Approximate values: calculated results with some random noise added.

The metastable (-2/-3) level relative to the valence band maximum that approximate DFT-HSE06 assigns to Ta on Hf's site next to Y on Zr's site in HfZrO4 (Pc, an ordered alloy) (remark: some electrons of Ta_Hf–Y_Zr(-3) may be the host's own) is about 5.1 eV.
With approximate DFT-r2SCAN, the grain boundary segregation free energy for Tc in Ru at 600 K is -0.14 eV.
The approximate DFT-HSE06 prediction for the (+1/-1) level relative to the valence band maximum of a pair made of strontium substituting for hafnium and niobium substituting for hafnium (Sr_Hf–Nb_Hf) in monoclinic hafnium(IV) oxide (P2_1/c, No. 14) (remark: the host may rearrange around Nb_Hf–Sr_Hf(+1)) is 0.90 eV.
The approximate HSE06+SOC segregation energy E_seg from the bulk for a substitutional indium impurity at the amorphous-Ti0.50Si0.50-on-Si contact (sample 11, atomic plane 1, Si site 1, first shell of 3 Ti and 3 Si) is -1.66 eV.
The short answer is that the approximate DFT-r2SCAN (-1/-2) level relative to the valence band maximum for F on S's site next to a vacancy of S in 2H-MoS2 (P63/mmc) (remark: at or just beyond a band edge in HSE06) is 1.45 eV.
The partition energy in In0.5Ga0.5P relative to GaAs that approximate DFT-HSE06 assigns to Bi in place of As or P at the interface of In0.5Ga0.5P on GaAs(001) (1.56×10¹⁴ per cm²) is about 0.18 eV.
Q: What is the approximate DFT-r2SCAN upper bound on the 3D migration barrier for interstitial germanium (Ge_i) diffusion in zircon-type ZrSiO4 (I4_1/amd, No. 141, neutral)? A: 1.6 eV.
Note that the approximate r²SCAN with HSE06 band edges p-type Schottky barrier height for a LaOs2/Si(110) stack (remark: this method failed its lab check) is 0.9 eV.
Approximate r²SCAN+rVV10 puts the work of separation W_sep for a film of AlB2-type YSi2(10-10) on zinc-blende ZnTe(100) (remark: this method failed a lab check: work of separation) at 0.36 J m⁻².
